Ag3TiF9 (space group Cc, No. 9) / ML-DFT-HSE06 / estimated VBM–CBM gap: 1.2 eV
ScAgAuAl(110) (space group F-43m, No. 216) / ML-RPBE / RPBE-calculated sulfur adsorption energy ΔE_S*: -2.3 eV
Cu2HfRuS5 (space group R3m) / ML-r²SCAN+rVV10 / E_form: -0.8 eV atom⁻¹
orthorhombic W2C(111) grown on bcc W(100), coincidence cell 3 / ML-r²SCAN+rVV10 (remark: this method failed a lab check) / work of separation per unit area: 6.4 J/m²